Machine-learning estimates, not calculations

We ran ML-estimated r²SCAN+rVV10 on Sr2Si (100)/Al2Ge2O7 (11-1) and found that its work of separation is 1.53 J/m².
We ran ML-estimated r²SCAN+rVV10 on Cu (110)/TiC (100) and found that its work of separation is 2.34 J/m².
We ran ML-estimated r²SCAN+rVV10 on Fm-3m TaN(100) on P63/mmc Ho(0001) and found that its work of separation is 2.91 J/m².
We ran ML-estimated r²SCAN+rVV10 on Cmcm FeAl6(111) on Pnma TiSi(001) and found that its work of separation is 2.44 J/m².
We ran ML-estimated r²SCAN+rVV10 on ScS (100)/LaNi2 (110) and found that its work of separation is 1.83 J/m².
We ran ML-estimated r²SCAN+rVV10 on Ni3S2 (01-12)/Bi2MgO6 (110) (remark: this method failed a lab check: work of separation) and found that its work of separation is 3.05 J/m².
We ran ML-estimated r²SCAN+rVV10 on Pmmn Ag3Sn(100) on Cmcm Pd3Te2(021) and found that its work of separation is 1.64 J/m².
We ran ML-estimated r²SCAN+rVV10 on Pd2Si (11-21)/Hf (0001) and found that its work of separation is 4.01 J/m².